Crystal, Theory, Wad (unrelaxed) [J/m2]
Cd(10-10) contact to ML TiS3, ML-r2SCAN+rVV10, 0.48